# Estimates from a network trained on simulations for possibly hypothetical materials

Q: What does ML-r²SCAN give for PtY3Si3 (R-3m)?
A: The plasma energy is 2.55 eV.